a LaRu2 contact on F-terminated diamond (110) was studied in ML-r²SCAN with HSE06 band edges (remark: this method failed a lab check), where its electron barrier equals 0.6 eV.
CaFe2Ni2SbP2 (No. 38) was studied in ML-PBEsol, where its energy of formation equals -0.6 eV/atom.
Within an ML model of a dielectric-dependent hybrid+SOC, the Ba0.5Pb0.5HfO3–LaAl0.5Sc0.5O3 heterointerface on BaTiO3(001) (remark: this method failed a lab check) is found to have a hole barrier from the first layer into the second of 0.5 eV.
Hf3InB8 (No. 82) was studied in ML-r²SCAN, quasi-harmonic to first order, where its mean linear thermal expansion at 300 K by r2SCAN equals 7 10⁻⁶/K.
BaNb31 (Fm-3m) was studied in ML-PBEsol, where its energy of formation equals 0.1 eV/atom.
Within ML-r²SCAN+rVV10, the (02-23) surface of Pr2Cd3Sb4 (P3m1) is found to have a surface energy of 0.7 J/m2.
Sr4TaVO8 (No. 65) was studied in ML-r²SCAN+U, where its estimated band gap equals 1.3 eV.
KLiAgPS4 (No. 82) was studied in ML-HSEsol (remark: without LO-TO splitting), where its top optical phonon equals 551 cm-1.
Within ML-HSE06, TlBiO2 (No. 14) is found to have an energy of formation of -0.9 eV/atom.
W3Ni/a-ZrO2 was studied in ML-r2SCAN (remark: a learned potential made the glass; this method failed a lab check), where its effective work function equals 4.1 eV.
melt-quenched amorphous Si21.5Ta14.3O34.6N29.5 was studied in ML-r²SCAN with HSE06's shift (remark: a learned potential made the glass; this method failed a lab check), where its estimated Tauc gap equals 3.5 eV.
Sc3MnCo4Ni4 (No. 164) was studied in ML-r2SCAN, where its energy of formation equals -0.3 eV/atom.
magnesium polonide (No. 216) was studied in ML-HSE06, where its estimated band gap equals 1.9 eV.
Within ML-r2SCAN, melt-quenched amorphous Zr18.7Ge14.7O66.7 (remark: a learned potential made the glass) is found to have a static dielectric constant of 15.
the β-AlGaO3–β-(Al0.375Ga0.625)2O3 heterointerface on β-In0.25Ga1.75O3(010) was studied in an ML model of a dielectric-dependent hybrid+SOC (remark: this method failed a lab check), where its electron barrier from the first layer into the second equals -0.3 eV.
Within ML-r²SCAN+rVV10, C2H6N4Se2 (No. 15) is found to have a bulk modulus of 16 GPa.